Every entry in this file is a machine-learned estimate of what the listed functional would return, not a calculated or measured result. Some random noise has been added.

Method: surrogate HSE06; property: binding energy (positive if they attract) (between neutral defects); structure: a complex of S incorporated on the O sublattice and Cd incorporated on the Al sublattice in θ-Al2O3 (C2/m, monoclinic); value: 0.65 eV.
In this work, the binding energy (positive if they attract) (between neutral defects) for the Ta interstitial next to a Se atom occupying a C lattice site (Taᵢ–Se_C) in zinc-blende carborundum at the surrogate HSE06 level is about -0.4 eV.
Within surrogate HSE06, the complex binding energy for neutral defects (> 0 is attractive) for a pair made of a Pd-for-Al substitution and a Si-for-La substitution (PdAl–SiLa) in rhombohedral perovskite lanthanum aluminium oxide comes to 0.98 eV.
We consider a rhenium substitutional on gallium paired with vanadium in an interstitial position in zincblende GaAs (F-43m, no. 216), for which the surrogate HSE06 binding energy E_b for neutral pair from neutral constituents (positive = bound) is 1.8 eV.
In the surrogate HSE06 description of Al on W's site next to O on Se's site in 2H-WSe2 (P63/mmc), the binding energy E$_{b}$ (> 0 is attractive) for neutral defects is about 0.5 eV.
Surrogate HSE06 binding energy Eb for neutral pair from neutral constituents (> 0 is attractive) for Cl_O–Sr_Zn in wurtzite ZnO (P6₃mc, No. 186): 0.60 eV.
If you need the pair binding energy (neutral defects, positive means attraction) for the complex formed by Si-site Hf and Si-site W in zinc-blende SiC, surrogate HSE06 gives about 0.66 eV.
Going by surrogate HSE06, the E_b (neutral defects, energy cost of separating the pair) for Mo on B's site next to Si on N's site in BN (F-43m) should be about 0.7 eV.
The surrogate HSE06 data give the binding energy (positive = bound) for neutral defects for Br on As's site next to interstitial Li in zinc-blende AlAs (F-43m) as about -0.2 eV.
Property: binding energy (positive if they attract) (between neutral defects); system: the Br-La pair (Br_{O}–La_{Ga}) in monoclinic gallium(III) oxide; surrogate HSE06 value: 0.0 eV.
The entry for a pair made of sulfur-site tellurium and an interstitial tantalum atom (Te(S)–Taᵢ) in 2H-tungsten disulphide (P6₃/mmc) records the surrogate HSE06 binding energy of the complex (neutral pair from neutral constituents, energy released on pairing) as -0.1 eV.
Within the surrogate HSE06 approximation, the defect-pair binding energy (all species neutral, positive for attraction) for the nearest-neighbour configuration of one Mo atom adsorbed on the sheet and one Li atom adsorbed on the sheet in ML MoSe2 takes the value 1.1 eV.
The surrogate HSE06 binding energy E$_{b}$ for neutral defects (energy cost of separating the pair) for Mo on In's site next to Pd on In's site in bixbyite In2O3 (Ia-3) is about 0.4 eV.
Modelling substitutional Se on the O site next to substitutional Cu on the Hf site in HfO$_{2}$ (Pca2$_{1}$) with surrogate HSE06, one finds that the pairing energy for neutral defects (> 0 is attractive) is 2.22 eV.
Here the complex binding energy (> 0 is attractive) for neutral pair from neutral constituents for a nearest-neighbor Y_Zr–Scᵢ pair in monoclinic zirconium dioxide is given by surrogate HSE06 as 5.0 eV.
Here the binding energy (neutral pair from neutral constituents, > 0 is attractive) for a vacancy–Sb defect pair (V_Si–Sb_Si) in ZrSiO4 (I41/amd) is given by surrogate HSE06 as 4.6 eV.
Our surrogate HSE06 estimate of the binding energy E_b for neutral defects (positive means attraction) for a carbon–hydrogen defect pair (C(O)–H(i)) in C-type Y2O3 is 4.4 eV.
Using surrogate HSE06, we find that the binding energy of the complex (> 0 is attractive) for neutral defects for $\mathrm{Ru_{i}}$-$\mathrm{Bi_{O}}$ in cubic yttrium sesquioxide is 3.16 eV.
